Estimates for ideal, clean interfaces

Q: What does surrogate r2SCAN+rVV10 give for I4/mcm Ta2Si(211) on P63/mmc Co(0001)?
A: The interface separation energy is 4.5 J/m².

Q: What does surrogate r2SCAN+rVV10 give for cubic CoSi(100) grown on hexagonal Hf(101̄0)?
A: The interface separation energy is 4 J/m².

Task: estimate the surrogate r2SCAN+rVV10 result for tetragonal Sn(110) grown on hexagonal Cr₂AlC(101̄0).
Answer: interface separation energy 1.8 J/m²

Task: estimate the surrogate r2SCAN+rVV10 result for Fd-3m LuRh2(100) on R-3 ZnSnF6(01-12) (remark: this method failed a lab check: work of separation).
Answer: interface separation energy 3.4 J/m²

Q: What does surrogate r2SCAN+rVV10 give for hexagonal Nb₃Te₄(101̄0) grown on tetragonal Zr₃GeO₈(001) (remark: this method failed a lab check: work of separation)?
A: The interface separation energy is 1.2 J/m².

Task: estimate the surrogate r2SCAN+rVV10 result for hexagonal WSe₂(0001) grown on cubic PtAs₂(110).
Answer: interface separation energy 0.3 J/m²

Task: estimate the surrogate r2SCAN+rVV10 result for cubic CaS(100) grown on orthorhombic Te₂SO₇(010).
Answer: interface separation energy 0.2 J/m²

Task: estimate the surrogate r2SCAN+rVV10 result for cubic CoGa(110) grown on cubic LuMg(110).
Answer: interface separation energy 2.9 J/m²

Q: What does surrogate r2SCAN+rVV10 give for tetragonal NbGa₃(001) grown on cubic Cu₃Au(110)?
A: The interface separation energy is 3.1 J/m².

Q: What does surrogate r2SCAN+rVV10 give for rhombohedral Y₂C(0001) grown on tetragonal MgF₂(101) (remark: this method failed a lab check: work of separation)?
A: The interface separation energy is 1 J/m².

Q: What does surrogate r2SCAN+rVV10 give for cubic YbIn(100) grown on cubic Cs₂PbCl₆(100) (remark: this method failed a lab check: work of separation)?
A: The interface separation energy is 2.2 J/m².

Q: What does surrogate r2SCAN+rVV10 give for cubic Ac(111) grown on monoclinic MgMoO₄(110) (remark: this method failed a lab check: work of separation)?
A: The interface separation energy is 1.5 J/m².

Q: What does surrogate r2SCAN+rVV10 give for cubic ThN(100) grown on cubic PrH₂(110)?
A: The interface separation energy is 1.3 J/m².

Task: estimate the surrogate r2SCAN+rVV10 result for P63/mmc Re(0001) on I4/mcm Ta2Ni(110).
Answer: interface separation energy 5.6 J/m²

Q: What does surrogate r2SCAN+rVV10 give for the Ca(111)–Ta-terminated TaN(0001) (tungsten carbide structure) interface (remark: this method has passed no lab check, and failed one on pairs that react)?
A: The work of interfacial separation per unit area is 2.6 J/m².

Task: estimate the surrogate r2SCAN+rVV10 result for cubic LiI(110) grown on tetragonal AlInAs₂(112) [zincblende (110)].
Answer: interface separation energy 0.6 J/m²

Q: What does surrogate r2SCAN+rVV10 give for I4/mmm VNi3(001) on Fd-3m MgCu2(111)?
A: The interface separation energy is 3.9 J/m².

Q: What does surrogate r2SCAN+rVV10 give for tetragonal Ba₂Nb₅O₉(001) grown on tetragonal Cu₂ZnGeS₄(110) (remark: this method failed a lab check: work of separation)?
A: The interface separation energy is 1 J/m².

Q: What does surrogate r2SCAN+rVV10 give for hexagonal Sc₅Si₃(0001) grown on cubic TbMg(110)?
A: The interface separation energy is 1.8 J/m².

Q: What does surrogate r2SCAN+rVV10 give for tetragonal NbP(101) grown on cubic TiW(100) [bcc (100)]?
A: The interface separation energy is 4.7 J/m².

Q: What does surrogate r2SCAN+rVV10 give for orthorhombic Na₂PtO₂(010) grown on trigonal ZrS₂(0001)?
A: The interface separation energy is 0.7 J/m².

Q: What does surrogate r2SCAN+rVV10 give for cubic CdTe(100) grown on tetragonal NdOBr(001)?
A: The interface separation energy is 0.2 J/m².

Task: estimate the surrogate r2SCAN+rVV10 result for Im-3m Li(110) on P4132 Nb3Al2C(100).
Answer: interface separation energy 2.3 J/m²

Task: estimate the surrogate r2SCAN+rVV10 result for tetragonal TaNi₂(112) grown on cubic CoSi₂(110).
Answer: interface separation energy 4.2 J/m²

Q: What does surrogate r2SCAN+rVV10 give for cubic InTe(110) grown on rhombohedral ScAlCO(011̄2) (remark: this method failed a lab check: work of separation)?
A: The interface separation energy is 0.7 J/m².

Q: What does surrogate r2SCAN+rVV10 give for tetragonal TaNi₂(001) grown on monoclinic Y₂Si₂O₇(110) (remark: this method failed a lab check: work of separation)?
A: The interface separation energy is 1.4 J/m².

Q: What does surrogate r2SCAN+rVV10 give for cubic PdCu₃(100) grown on tetragonal WO₃(001) (remark: this method failed a lab check: work of separation)?
A: The interface separation energy is 1.1 J/m².

Q: What does surrogate r2SCAN+rVV10 give for cubic ScPt₃(100) grown on orthorhombic ScGe₂(010)?
A: The interface separation energy is 4.1 J/m².

Q: What does surrogate r2SCAN+rVV10 give for R-3m Ti5Al2C3(0001) on F-43m GaN(111)A (remark: this method failed a lab check: work of separation)?
A: The interface separation energy is 5.1 J/m².

Q: What does surrogate r2SCAN+rVV10 give for Pm-3m FeRh(110) on I41md NbP(101)?
A: The interface separation energy is 3.6 J/m².

Task: estimate the surrogate r2SCAN+rVV10 result for hexagonal Zr₅Ge₃(101̄0) grown on orthorhombic NdGaO₃(100) (remark: this method failed a lab check: work of separation).
Answer: interface separation energy 3 J/m²

Task: estimate the surrogate r2SCAN+rVV10 result for Im-3m V(110) on F-43m CuI(111)A (remark: this method failed a lab check: work of separation).
Answer: interface separation energy 1.3 J/m²